Estimated by a model fitted to DFT

At the surrogate r²SCAN+rVV10 level, a Pd(111)/CaI2(0001) stack (remark: this method failed a lab check: work of separation) shows a work of separation of 0.6 J/m². According to surrogate r²SCAN+rVV10, an YCu5(10-10)/wurtzite CuI(10-10) stack (remark: this method failed a lab check: work of separation) has a work of separation of 1.3 J/m². At the surrogate r²SCAN+rVV10 level, a SiO2(001) [I-42d]/Cu3NbS4(100) stack shows a work of separation of 0.8 J/m². According to surrogate r²SCAN+rVV10, Ibam SiSe2(010) on Pnma Sb2Se3(100) has a work of separation of 0.2 J/m². According to surrogate r²SCAN+rVV10, Ag(001) on Sn-ended Zr2SnC(0001) (211 MAX structure) (remark: this method has passed no lab check, and failed one on pairs that react) has a work of separation of 2 J/m². According to surrogate r²SCAN+rVV10, a Nb2Se3(10-1)/Pd2Si(10-10) stack has a work of separation of 1.1 J/m². According to surrogate r²SCAN+rVV10, Fm-3m Ir(111) on Fm-3m ScSe(100) has a work of separation of 2.9 J/m². At the surrogate r²SCAN+rVV10 level, P63/mmc Re(0001) on I4/mmm Ca4Sb2O(001) (remark: this method failed a lab check: work of separation) shows a work of separation of 1.7 J/m².